ML estimates for possibly hypothetical materials (not calculations).

Q: What does ML-r2SCAN meta-GGA give for Cr₄PtPdC₂ (space group #99)?
A: The interband imaginary permittivity ε″ at 3 eV is 16.0.

Q: What does ML-r2SCAN meta-GGA give for AuHo₅Zn₄ (space group #123)?
A: The interband imaginary permittivity ε″ at 3 eV is 12.3.